Sn2Cu6Y in P4/mmm, tetragonal; ML-DFT-r2SCAN; Pugh's ratio B/G: 3.3
TaPdBaRbO6 in F-43m, cubic; ML-DFT-r2SCAN; ionic dielectric constant ε_ion: 26
BaNiAl9 in P63/mmc; ML-DFT-r2SCAN; absorption cross section per particle volume (C_abs/V) for a small sphere immersed in water, 400 to 700 nm: 8.7 μm²/μm³
YRhIn4Ge2 in R-3m; ML-DFT-r2SCAN; spectral reflectance R(λ) at 550 nm: 58 %
V2GaO4 in I4_1/amd, tetragonal; ML-DFT-r2SCAN; modulus of the electron spin polarization P(EF): 0 %
hexagonal Sr (0001)/cubic ThRh3 (100) stack; ML-r2SCAN+rVV10; contact potential: -2.0 eV
ZnRuCrTi in F-43m, cubic; ML-DFT-r2SCAN; T_Debye: 425 K
Ag3Al5Be10Li2Se20 in Pnc2, orthorhombic; ML-r2SCAN and r2SCAN+rVV10; αel: 74 Å³ per formula unit